Estimates, from a fitted model

For each compound: ML-estimated E_g [electron volts]; ML-estimated Debye temperature [K]; ML-estimated enthalpy of formation [eV/atom]; ML-estimated shear modulus G [gigapascals]
Gd2MoFeO6: 0.69 408 -2.8 61
Lu$_{0.67}$Yb$_{0.33}$VO$_{4}$: 3.61 414 -3.2 56
Pd$_{3}$ZnN$_{2}$O (space group P4/mmm, No. 123): 0.57 325 -0.16 55
Cs$_{2}$Zr$_{3}$Zn$_{2}$Cr$_{2}$Se$_{12}$: 1.10 194 -1.2 18.3
CsYZnS$_{3}$ (space group Cmcm, No. 63): 3.34 233 -1.8 19.3
Cs$_{3}$Ta$_{2}$Se$_{0.25}$S$_{10.75}$: 2.10 154 -1.0 8.5
Pb$_{0.93}$Sr$_{0.07}$Se: 0.33 172 -0.59 26.2
KTbS$_{4}$: 2.42 281 -1.5 23.4
BiFe0.6Ni0.4O3: 2.14 312 -1.4 45.5
Li2S0.85O0.15: 4.43 601 -1.6 35.8
Ag2CdSnS4: 1.82 204 -0.43 15.1
MgI$_{4}$: 2.52 125 -0.71 7.5
FeH$_{1.8}$F$_{0.2}$: 2.68 545 -0.18 47.8
TbTlSe2: 1.45 181 -1.5 23.5
Ba$_{2}$Zn$_{3}$B$_{4}$Se$_{11}$: 2.75 201 -0.9 16.2
CeTl$_{2}$As$_{2}$S$_{7}$: 1.85 185 -0.66 12.9
Ba(CO)2: 3.70 262 -1.6 18.0
Zn(BeAs)$_{2}$: 1.20 393 -0.28 46.6
NaFeS2O6: 3.30 391 -1.6 24.3
Cs$_{2}$ZnTe$_{2}$: 3.12 122 -1.1 7.4
Cs$_{2}$Li$_{0.98}$Cu$_{0.02}$YCl$_{6}$: 6.37 203 -2.5 11.6
LuOCl$_{0.4}$Br$_{0.6}$ (space group P4/nmm, No. 129): 5.73 241 -3.3 30.9
LiNb$_{2}$S$_{10}$P: 1.70 248 -0.77 13.2
Zr$_{1.5}$Ti$_{0.5}$ON$_{2}$ (space group P6$_{3}$/mmc, No. 194): 2.07 563 -2.3 98
Sr$_{6}$Zr$_{8}$Zn$_{3}$Re$_{7}$O$_{20}$: 1.61 392 -2.5 80
Zn$_{0.92}$Mn$_{0.08}$In$_{2}$Se$_{4}$: 1.82 206 -0.71 19.0
Ca$_{3}$Si$_{0.4}$Ge$_{1.6}$O$_{7}$: 5.48 444 -2.9 35.6
Li$_{2}$Si$_{2}$SnSeO$_{10}$: 5.12 493 -2.2 41.7
Ca$_{2}$FeNiC$_{4}$O$_{12}$: 3.40 509 -2.0 41.6
Cs$_{2}$Sn$_{0.89}$In$_{0.2}$I$_{5.8}$: 1.17 99.5 -1.1 5.2
Cd0.75In2.1Ag0.2Te3.94S0.06: 0.91 160 -0.42 13.7
Bi$_{1.15}$Sb$_{0.85}$Te$_{2}$S: 0.29 176 -0.19 19.5